Surrogate-model predictions

3C-carborundum (F-43m, no. 216), O–Al defect pair (O_i–Al_C) by ML-predicted HSE06 hybrid DFT → binding energy of the complex for (Al_C-O_i)^{•} formed from Al_C^{•} + O_i^{×} (positive means attraction) 1.66 eV
HfO2 (Pca21), N migration by the vacancy mechanism, polar orthorhombic, on O's site, paired with a vacancy of O, charge +1 by surrogate r2SCAN meta-GGA → migration barrier 1.27 eV
diamond cubic Si (Fd-3m), Cr on Si's site next to S on Si's site by ML-HSE06 hybrid DFT (remark: shallow levels aren't counted) → (2+/1+) CTL above the VBM 0.44 eV